Estimates, from a fitted model

ML-estimated melting point [K]:
VSi is 2000
Al$_2$PtO$_4$ is 1900
Nb5Te2 is 2000
InPt is 1500
Rb$_3$GdCl$_6$ is 1000
Rh$_5$Ge$_3$ is 1600
Mn$_4$SCl$_6$ is 960
GdPd$_2$ is 1700